orthorhombic Ni3Co5Fe5Mg3 (Cmmm)
functional: ML-r2SCAN
heat of formation: -0.04 eV per atom